Learned estimates of DFT results for real and hypothetical materials (not calculations).

crystal; symmetry; case; method; remark; result
melt-quenched amorphous (SnO2)0.561(In2O3)0.274(ZrO2)0.166; -; -; ML-r2SCAN+rVV10; a learned potential made the glass; formation energy -2.0 eV/atom
LaScO3(111) with a MgI2(0001) overlayer; -; -; ML-r2SCAN+rVV10 with HSE06 band edges; -; valence offset (film less substrate) -0.7 eV
CePaN2Se; I4mm, no. 107; neutral N-site vacancy (V_N), μ_N at the N-rich limit; ML-DFT (r2SCAN); -; formation energy 3.6 eV
amorphous Te69Ni31 oxide; -; -; ML-DFT (r2SCAN); a learned potential made the glass; static dielectric constant 18
melt-quenched amorphous Ge56H44 (at.%, density 1.901 g/cm³); -; -; ML-DFT (r2SCAN); a learned potential made the glass; static dielectric constant 14
WTeS; P-3m1, no. 164; -; ML-r2SCAN+D4; -; mean lattice thermal conductivity with one isotope of each element at 300 K by the Boltzmann equation in r2SCAN 39 W/(m K)
amorphous Al52Hf41Mg7 oxide; -; -; ML-DFT (r2SCAN); a learned potential made the glass; static dielectric constant 13
CaMnHf2Se6(110) surface; Cmc2_1, no. 36; -; ML-r2SCAN+rVV10; -; surface energy 0.6 J/m²
Hf4AgZn; Pc; -; ML-DFT (r2SCAN); -; formation energy -0.1 eV per atom
melt-quenched amorphous Ni3C78H19 (density 2.367 g/cm³); -; -; ML-r2SCAN+rVV10; a learned potential made the glass; formation energy 0.4 eV/atom
SrVO2(PO4); P2_1/c, no. 14; -; ML-r2SCANh; -; static dielectric constant 11
HfS3; P21/m; N on S's site; ML-DD-RSH-CAM; further charges may be stable; transition level above valence band (0/-1) 1.4 eV